Machine-learning estimates, not calculations

A single Te atom replacing O with one Cd atom in place of a host Si atom as its nearest neighbour in α-quartz SiO2 was studied in ML-estimated HSE06 (remark: shallow levels aren't counted), where its location of ε(+3/+2) above the valence band edge equals 0.52 eV.
Within ML-HSE06, a complex of the In-on-Si substitution and the Cl_C substitutional defect at nearest-neighbour separation in 3C-SiC in F-43m is found to have a binding energy for Cl_C(+3) + In_Si(-1) → Cl_C–In_Si(+2) of 2.01 eV.
Within estimated HSE06, Se on O's site next to interstitial Na in monoclinic HfO2 (remark: shallow levels aren't counted) is found to have an energy of the +5/+3 transition above the valence band top of 0.97 eV.
Within ML-DFT-HSE06, a pair made of Ga-site Fe and vanadium in an interstitial position in wurtzite gallium nitride in P6₃mc is found to have an Eb (Fe(Ga)′ + vanadiumᵢ• ⇌ (Fe(Ga)–vanadiumᵢ)×, positive = bound) of 1.68 eV.
A single Pd atom replacing Si adjacent to a single O interstitial in Si-I was studied in estimated HSE06 (remark: shallow levels aren't counted), where its thermodynamic +1/0 level above the valence band equals 0.14 eV.
A complex of substitutional Mn on the Zr sublattice and a Sr_Zr substitution in monoclinic ZrO2 in P21/c was studied in ML-estimated HSE06 (remark: shallow levels aren't counted), where its transition level above valence band (0/-1) equals 1.5 eV.
Within ML-estimated HSE06, Cl on the O site paired with a Li_i interstitial in α-Al2O3 is found to have an energy lowering upon pairing, Cl_O(+1) + Li_i(-1) → Cl_O–Li_i(0) of 1.34 eV.